Approximate values from a learned model (not simulated directly):

ML-r2SCAN run on Zn9Sb4P2S24 (P1) finished: high-frequency relative permittivity = 6.15
ML-HSE06 run on P3AlS4 (P41, no. 76) finished: high-frequency relative permittivity = 5.44
ML-r2SCAN run on Sr3BiAs (P3m1, no. 156) finished: high-frequency relative permittivity = 8.4
ML-HSE06 run on Sr2InF7 (Pnma, no. 62) finished: high-frequency relative permittivity = 2.24